{"compound": "P2O3F4", "space_group": "P-1", "method": "ML-r²SCAN+rVV10", "B_0 [GPa]": 13.7}
{"compound": "β-AlGaO3/β-Ga2O3 on β-In0.25Ga1.75O3(−201)", "method": "an ML model of a dielectric-dependent hybrid+SOC", "remark": "this method failed a lab check", "valence band offset (β-AlGaO3 relative to β-Ga2O3) [eV]": -0.15}